Approximate values from a learned model.

At the ML-r²SCAN+D3 level, germanium-silicon-sulfur glass (27 at.% Ge, 18 at.% Si and 55 at.% S) (remark: a learned potential made the glass) shows a formation energy per atom of -0.37 eV/atom.
According to ML-r²SCAN+D3, germanium-antimony-tellurium-sulfur glass (19 at.% Ge, 14 at.% Sb, 10 at.% Te and 57 at.% S) (remark: a learned potential made the glass) has a formation energy per atom of -0.21 eV/atom.
At the ML-r2SCAN level, amorphous Y53Se41Sc6 oxide (remark: a learned potential made the glass) shows a formation energy per atom of -2.75 eV/atom.
At the ML-r2SCAN level, amorphous La57Al29Mg7Ta7 oxide (remark: a learned potential made the glass) shows a formation energy per atom of -3.40 eV/atom.
According to ML-r2SCAN, La-Al-Y-Si-O glass (cation ratio La:Al:Y:Si = 57:26:11:6) (remark: a learned potential made the glass) has a formation energy per atom of -3.47 eV/atom.
At the ML-r²SCAN+D3 level, amorphous Ga18Te68S14 (remark: a learned potential made the glass) shows a formation energy per atom of -0.15 eV/atom.
At the ML-r²SCAN+D3 level, germanium-silicon-tellurium-selenium glass (4 at.% Ge, 26 at.% Si, 39 at.% Te and 31 at.% Se) (remark: a learned potential made the glass) shows a formation energy per atom of -0.14 eV/atom.
At the ML-r2SCAN level, amorphous La61Si39 oxide (remark: a learned potential made the glass) shows a formation energy per atom of -3.45 eV/atom.
At the ML-r²SCAN+D3 level, amorphous Ge73Se10S8Te9 (remark: a learned potential made the glass) shows a formation energy per atom of -0.01 eV/atom.
At the ML-r2SCAN level, Si26.2Sr8.5Mg3.8O55.4N6.2 glass (remark: a learned potential made the glass) shows a formation energy per atom of -2.82 eV/atom.
At the ML-r2SCAN level, Sc-Si-Al-O glass (cation ratio Sc:Si:Al = 53:43:4) (remark: a learned potential made the glass) shows a formation energy per atom of -3.30 eV/atom.
At the ML-r²SCAN+D3 level, amorphous As8Sb6Si5S81 (remark: a learned potential made the glass) shows a formation energy per atom of -0.08 eV/atom.
At the ML-r2SCAN level, Al40.6O56.4N3 glass (remark: a learned potential made the glass) shows a formation energy per atom of -2.99 eV/atom.
At the ML-r2SCAN level, amorphous Si79Al15Ta6 oxynitride with 18% N (remark: a learned potential made the glass) shows a formation energy per atom of -2.53 eV/atom.
At the ML-r2SCAN level, Si23.8Al14.6O45.6N16 glass (remark: a learned potential made the glass) shows a formation energy per atom of -2.42 eV/atom.
At the ML-r2SCAN level, amorphous Al49Sc36Te15 oxide (remark: a learned potential made the glass) shows a formation energy per atom of -3.02 eV/atom.